Predictions of a model fitted to DFT for materials that may not exist.

Task: estimate the ML-r²SCAN+U result for Y₂Ti₃O₉ (Pmc2₁).
Answer: G 89 GPa

Task: estimate the ML-r²SCAN result for Sr2Mg13Ag3Pt5 (P-1).
Answer: K0 62 GPa

Q: What does ML-G0W0 with spin-orbit coupling give for NiGeS₃ (C2/m)?
A: The estimated E_gap is 2.16 eV.

Task: estimate the ML-r²SCAN result for BiTiO₄ (P1̄).
Answer: effective mass (holes) 2.89 mₑ

Q: What does ML-r²SCAN give for neutral Vac_W in Ti₂WGa (P4/mmm) (W-rich)?
A: The E_f is 2.36 eV.

Task: estimate the ML-r²SCAN+rVV10 result for the Zn(101̄0)–single-layer Bi₂Te₃ interface.
Answer: work of separation without relaxation 0.42 J/m²

Task: estimate the ML-r²SCAN+rVV10 result for CsAgTeS3 (P21/c).
Answer: average electron effective mass 1.25 mₑ

Q: What does ML-r²SCAN with HSE06 band edges give for Si(001) covered by La₂Sn₅, with Y segregated at the interface (remark: this method failed a lab check)?
A: The electron Schottky barrier is 0.27 eV.